1. Sm2Fe2Ni (Immm, no. 71): ML-r2SCAN, quasi-harmonic to first order average linear CTE at 300 K (r2SCAN) 12.4 ppm/K
2. silver niobium oxide (C2/m, no. 12): ML-r2SCAN, quasi-harmonic to first order average linear CTE at 300 K (r2SCAN) 5.9 ppm/K
3. Hf15CoGe9 (I4/mmm): ML-r2SCAN, quasi-harmonic to first order average linear CTE at 300 K (r2SCAN) 8.4 ppm/K
4. chromium monosilicide (P2_13, no. 198): ML-r²SCAN α_V/3 at 300 K 9.8 ppm/K
5. NaAs3 (Pnnm, no. 58): ML-r2SCAN, quasi-harmonic to first order average linear CTE at 300 K (r2SCAN) 27.8 ppm/K
6. LiSb (Pnma, no. 62): ML-r2SCAN, quasi-harmonic to first order average linear CTE at 300 K (r2SCAN) 27.7 ppm/K
7. niobium monocarbide (P-6m2, no. 187): ML-r2SCAN, quasi-harmonic to first order average linear CTE at 300 K (r2SCAN) 5.2 ppm/K
8. Y11N9Ni4 (Cmmm): ML-r2SCAN, quasi-harmonic to first order average linear CTE at 300 K (r2SCAN) 8.6 ppm/K
9. Sr3Mn3Si18GeMo8 (P4/nmm, no. 129): ML-r²SCAN α_V/3 at 300 K 8.8 ppm/K
10. Sb2O(TiO3)(TiO4) (C2/c, no. 15): ML-r2SCAN+rVV10, quasi-harmonic to first order average linear CTE at 300 K (r2SCAN) 8.4 ppm/K
11. BiInTa2O8 (P6_3mc, no. 186): ML-r2SCAN+rVV10, quasi-harmonic to first order average linear CTE at 300 K (r2SCAN) 4.8 ppm/K
12. TiVGaC (P6_3mc, no. 186): ML-r2SCAN, quasi-harmonic to first order average linear CTE at 300 K (r2SCAN) 7.6 ppm/K
13. YNi6Ir4 (R-3m, no. 166): ML-r2SCAN, quasi-harmonic to first order average linear CTE at 300 K (r2SCAN) 8.9 ppm/K
14. Ti39Ga21FeGe3 (Imm2, no. 44): ML-r²SCAN α_V/3 at 300 K 9.4 ppm/K
15. Sc3VO (Cmcm, no. 63): ML-r2SCAN, quasi-harmonic to first order average linear CTE at 300 K (r2SCAN) 10.9 ppm/K
16. Ca4CdSe5 (R3m, no. 160): ML-r2SCAN+rVV10 α_V/3 at 300 K 4.8 ppm/K
17. Y5C3As (Cmcm, no. 63): ML-r²SCAN α_V/3 at 300 K 9.3 ppm/K
18. Sc4Rh7Ga6 (Im-3m, no. 229): ML-r2SCAN, quasi-harmonic to first order average linear CTE at 300 K (r2SCAN) 10.9 ppm/K
19. Ba2Sr4Zn3Se3O18 (P-1, no. 2): ML-r²SCAN α_V/3 at 300 K 12.9 ppm/K
20. GaAl2As3 (Cc, no. 9): ML-r2SCAN, quasi-harmonic to first order average linear CTE at 300 K (r2SCAN) 5.0 ppm/K
21. Sr2Pd3O8 (C2/m, no. 12): ML-r2SCAN, quasi-harmonic to first order average linear CTE at 300 K (r2SCAN) 5.8 ppm/K
22. KTO (R-3, no. 148): ML-r2SCAN, quasi-harmonic to first order average linear CTE at 300 K (r2SCAN) 11.7 ppm/K
23. lutetium niobate (C2/m, no. 12): ML-r²SCAN α_V/3 at 300 K 2.5 ppm/K
24. Ti4GaC2 (Pmma): ML-r2SCAN, quasi-harmonic to first order average linear CTE at 300 K (r2SCAN) 6.8 ppm/K